Surrogate-model predictions for possibly hypothetical materials

| Compound | Space group | Theory | Electron band mass [m_0] |
|---|---|---|---|
| Ca2BaCu3O6 | No. 123 | ML-r²SCAN | 0.9 |
| TiAs2O5 | No. 15 | ML-r2SCAN+rVV10 | 2.3 |